Q: What does ML-r2SCAN+rVV10 give for the V-terminated trivanadium silicide (001)–cobalt aluminide (110) interface (remark: this method failed a lab check)?
A: The W$_{sep}$ is 4.0 J/m^2.

Q: What does ML-r2SCAN+rVV10 give for P4/ncc Sr3SiO5(101) on Fm-3m ZrO2(111) (remark: this method failed a lab check)?
A: The W$_{sep}$ is 1.6 J/m^2.

Q: What does ML-HSE06 give for the (001) surface of neodymium magnesium zirconium oxide (Nd$_2$MgZrO$_6$) [P2$_1$/c] (from the bulk band edges) (remark: 4f levels left out)?
A: The valence band maximum below the vacuum level is 6.0 eV.

Task: estimate the ML-r2SCAN with HSE06 band edges result for Zr2Pd on Si(110), with segregated As (remark: this method failed a lab check).
Answer: Schottky barrier height for electrons 0.3 eV

Q: What does ML-r2SCAN give for CsCaCdSF$_9$ [P2$_1$2$_1$2]?
A: The bulk modulus B is 31 GPa.

Task: estimate the ML-r2SCAN+rVV10 result for the (0001) surface of barium antimonide (Ba$_2$Sb) [P-3m1].
Answer: vacuum work function 2.5 eV

Task: estimate the ML-HSE06 result for Ra$_3$Sb$_3$NbSi$_2$O$_{14}$ [P321].
Answer: predicted band gap E$_g$ 3.7 eV

Q: What does an ML model of a learned potential give for a-(SiO$_2$)$_{0.525}$(MgO)$_{0.358}$(Ta$_2$O$_5$)$_{0.084}$(Al$_2$O$_3$)$_{0.034}$?
A: The mass density is 3.5 g/cm3.